tetragonal MgCdGe2As4 [I-4, No. 82]
functional: ML-r²SCAN
high-frequency dielectric constant: 12

rhombohedral Gd4V7Cu3O25 [R3m, No. 160]
functional: ML-r2SCANh
high-frequency dielectric constant: 4.8

rhombohedral B3GaO6 [R3, No. 146]
functional: ML-HSE06, on the structure from r2SCAN
high-frequency dielectric constant: 3.1

delafossite PrCuO2
functional: ML-HSE
high-frequency dielectric constant: 4.1

Mn4V2Zn2TeO13 [P21/c]
functional: ML-HSE
high-frequency dielectric constant: 4.1

monoclinic BaCa2Ac6O12 [P21/c, No. 14]
functional: ML-PBE0
high-frequency dielectric constant: 3.8

rhombohedral Zn3Al13N15 [R3m, No. 160]
functional: ML-r²SCAN
high-frequency dielectric constant ε∞ (r2SCAN): 4.6

monoclinic K2Cd3F8 [C2/m, No. 12]
functional: ML-r2SCAN and HSE06
high-frequency dielectric constant: 2.0

orthorhombic CaZnPF [Fmmm, No. 69]
functional: ML-r²SCAN
high-frequency dielectric constant: 6.4

monoclinic Ca2CoPoO6 [P21/c, No. 14]
functional: ML-HSE
high-frequency dielectric constant: 5.0

rhombohedral Mg2FeTaO6 [R3, No. 146]
functional: ML-HSE
high-frequency dielectric constant: 4.2

monoclinic PbGd8O13 [P21/m, No. 11]
functional: ML-HSE
high-frequency dielectric constant: 4.1

monoclinic KHC3O2 [P21/c, No. 14]
functional: ML-HSE
high-frequency dielectric constant: 2.7

monoclinic C8H22I6N2Sn2 [C2/c, No. 15]
functional: ML-HSE
high-frequency dielectric constant: 3.8

KBaY(BO3)2 [R3m]
functional: ML-HSE06, on the structure from r2SCAN+U
high-frequency dielectric constant: 2.9

cubic Na3ScIn7IrS14 [F-43m, No. 216]
functional: ML-HSE
high-frequency dielectric constant: 6.1